Estimates from a network trained on simulations for real and hypothetical materials.

Sc3PbO [#221]
functional: ML-PBEsol
electron-phonon resistivity at 300 K: 52 micro-ohm cm

LiNb2O5 [#63]
functional: ML-r2SCAN
electron-phonon resistivity at 300 K: 74 micro-ohm cm

Pd3Co [Pm-3m]
functional: ML-PBEsol+SOC
electron-phonon resistivity at 300 K: 6.4 micro-ohm cm

CaNiBC [P3m1]
functional: ML-r2SCAN
electron-phonon resistivity at 300 K: 21.7 micro-ohm cm

Ag6CrSiO8 [#141]
functional: ML-PBEsol
electron-phonon resistivity at 300 K: 76 micro-ohm cm

La5Ni4 [#12]
functional: ML-r2SCAN
electron-phonon resistivity at 300 K: 135 micro-ohm cm

FeNiP [#189]
functional: ML-r2SCAN
electron-phonon resistivity at 300 K: 72 micro-ohm cm

FeRh3 [#12]
functional: ML-PBEsol
electron-phonon resistivity at 300 K: 21.4 micro-ohm cm

Cr5B4 [#63]
functional: ML-r2SCAN
electron-phonon resistivity at 300 K: 42.8 micro-ohm cm

Ni4PdPt2Se2 [#198]
functional: ML-PBEsol+SOC
electron-phonon resistivity at 300 K: 68 micro-ohm cm

Zn3Sn3P2N2 [#156]
functional: ML-PBEsol
electron-phonon resistivity at 300 K: 45.0 micro-ohm cm

Tb4Zn5Ge6 [#36]
functional: ML-r2SCAN
electron-phonon resistivity at 300 K: 66 micro-ohm cm

V2Ga5Ir2Ru2Pt2 [#123]
functional: ML-r2SCAN
electron-phonon resistivity at 300 K: 28.5 micro-ohm cm

Ho6Mg4In3Ni18Sn3 [#38]
functional: ML-r2SCAN
electron-phonon resistivity at 300 K: 46.0 micro-ohm cm

Li2ThGe2 [#115]
functional: ML-r2SCAN
electron-phonon resistivity at 300 K: 47 micro-ohm cm

Sc5TlSe4 [Immm]
functional: ML-r2SCAN
electron-phonon resistivity at 300 K: 53 micro-ohm cm

Sn10Bi3Ir5Pd18 [I-4m2]
functional: ML-r2SCAN
electron-phonon resistivity at 300 K: 34.9 micro-ohm cm

Hf2ZrP [Cmmm]
functional: ML-PBEsol+SOC
electron-phonon resistivity at 300 K: 35.3 micro-ohm cm

WGa7 [#187]
functional: ML-r2SCAN
electron-phonon resistivity at 300 K: 27.3 micro-ohm cm

LaCoSi3Tc3P2Pd [#129]
functional: ML-PBEsol
electron-phonon resistivity at 300 K: 33.7 micro-ohm cm

Ta2CSe [#156]
functional: ML-PBEsol
electron-phonon resistivity at 300 K: 28.6 micro-ohm cm

YHf2N3 [P-3m1]
functional: ML-PBEsol+SOC
electron-phonon resistivity at 300 K: 13.3 micro-ohm cm

Ba10Sr5Si12 [#38]
functional: ML-r2SCAN
electron-phonon resistivity at 300 K: 220 micro-ohm cm

La2Y6Ti5CoRu2 [Ibam]
functional: ML-r2SCAN
electron-phonon resistivity at 300 K: 174 micro-ohm cm